# Learned estimates of DFT results for possibly hypothetical materials

When Zr26Ta4.6La2.3O67.1 glass is calculated with ML-DFT-r2SCAN (remark: a learned potential made the glass), the static relative permittivity is 23.7. When amorphous B69Si31 oxynitride with 32% N is calculated with ML-DFT-r2SCAN (remark: a learned potential made the glass), the static relative permittivity is 4.21. We ran ML-DFT-r2SCAN on amorphous P60Zn40 oxide (remark: a learned potential made the glass) and found that its static relative permittivity is 6.55. When Si17.3Ti10.3Zr5.7O66.7 glass is calculated with ML-DFT-r2SCAN (remark: a learned potential made the glass), the static relative permittivity is 9.4. When Ge16.4Nb14.5O69.1 glass is calculated with ML-DFT-r2SCAN (remark: a learned potential made the glass), the static relative permittivity is 10.9. When germanium-selenium glass (56 at.% Ge and 44 at.% Se) is calculated with ML-DFT-r2SCAN (remark: a learned potential made the glass), the static relative permittivity is 21.5. We ran ML-DFT-r2SCAN on Ta19.9La7.3Hf2.5Bi1.9O68.5 glass (remark: a learned potential made the glass) and found that its static relative permittivity is 20.5. When Si29.7Ba4.2B1O65.1 glass is calculated with ML-DFT-r2SCAN (remark: a learned potential made the glass), the static relative permittivity is 5.30. When Al18.8La15.6Si4.7O60.9 glass is calculated with ML-DFT-r2SCAN (remark: a learned potential made the glass), the static relative permittivity is 14.4. We ran ML-DFT-r2SCAN on amorphous Ir58Ti42 oxide (remark: a learned potential made the glass) and found that its static relative permittivity is 20.1. We ran ML-DFT-r2SCAN on Ca35.9Lu16.1O24N24 glass (remark: a learned potential made the glass) and found that its static relative permittivity is 16.4. We ran ML-DFT-r2SCAN on Ti12.7Hf11.3Al11.3O64.8 glass (remark: a learned potential made the glass) and found that its static relative permittivity is 18.2. We ran ML-DFT-r2SCAN on Al22.9Si16.2Sr2.5O36.8N21.6 glass (remark: a learned potential made the glass) and found that its static relative permittivity is 8.5. We ran ML-DFT-r2SCAN on titanium-indium-tellurium glass (38 at.% Ti, 32 at.% In and 30 at.% Te) (remark: a learned potential made the glass) and found that its static relative permittivity is 23.2. When Al24.3Si6Ba4.8Y4.8O60.2 glass is calculated with ML-DFT-r2SCAN (remark: a learned potential made the glass), the static relative permittivity is 9.4. When amorphous Hf87La13 oxynitride with 10% N is calculated with ML-DFT-r2SCAN (remark: a learned potential made the glass), the static relative permittivity is 21.1. We ran ML-DFT-r2SCAN on tantalum-boron-nitrogen-hydrogen glass (7 at.% Ta, 37 at.% B, 25 at.% N and 31 at.% H, 2.345 g/cc) (remark: a learned potential made the glass) and found that its static relative permittivity is 9.2. We ran ML-DFT-r2SCAN on copper-silicon-carbon-nitrogen glass (13 at.% Cu, 39 at.% Si, 33 at.% C and 15 at.% N, 2.154 g/cc) (remark: a learned potential made the glass) and found that its static relative permittivity is 10.7. When cobalt-nitrogen-hydrogen glass (50 at.% Co, 8 at.% N and 42 at.% H, 2.044 g/cc) is calculated with ML-DFT-r2SCAN (remark: a learned potential made the glass), the static relative permittivity is 13.0. We ran ML-DFT-r2SCAN on aluminum-germanium-tellurium-selenium glass (17 at.% Al, 21 at.% Ge, 33 at.% Te and 29 at.% Se) (remark: a learned potential made the glass) and found that its static relative permittivity is 15.8. When Si18.1Hf14.1La1.3O66.4 glass is calculated with ML-DFT-r2SCAN (remark: a learned potential made the glass), the static relative permittivity is 8.9. We ran ML-DFT-r2SCAN on amorphous Ge19Se55S26 (remark: a learned potential made the glass) and found that its static relative permittivity is 6.73. When amorphous Si58B42 oxynitride with 20% N is calculated with ML-DFT-r2SCAN (remark: a learned potential made the glass), the static relative permittivity is 4.18. We ran ML-DFT-r2SCAN on amorphous Zn48Mo26Ga26 oxide (remark: a learned potential made the glass) and found that its static relative permittivity is 12.7. When tin-germanium-selenium-sulfur glass (6 at.% Sn, 9 at.% Ge, 32 at.% Se and 53 at.% S) is calculated with ML-DFT-r2SCAN (remark: a learned potential made the glass), the static relative permittivity is 6.80. We ran ML-DFT-r2SCAN on Nb24.6Hf4.7O70.8 glass (remark: a learned potential made the glass) and found that its static relative permittivity is 22.2. When Si34.2Ca4.7B3.9O13.7N43.5 glass is calculated with ML-DFT-r2SCAN (remark: a learned potential made the glass), the static relative permittivity is 8.4. We ran ML-DFT-r2SCAN on Si18.2Y12.7B3.6Al1.8O63.6 glass (remark: a learned potential made the glass) and found that its static relative permittivity is 8.7. When Ge22.8Ba15.8O61.4 glass is calculated with ML-DFT-r2SCAN (remark: a learned potential made the glass), the static relative permittivity is 11.0. When Zr17.1La9.1Ti8.7O65.2 glass is calculated with ML-DFT-r2SCAN (remark: a learned potential made the glass), the static relative permittivity is 24.6. We ran ML-DFT-r2SCAN on Zr32.3Sr2.2Mg2.2O51.9N11.4 glass (remark: a learned potential made the glass) and found that its static relative permittivity is 24.5. We ran ML-DFT-r2SCAN on Si27.3Nb5.2O67.5 glass (remark: a learned potential made the glass) and found that its static relative permittivity is 4.85.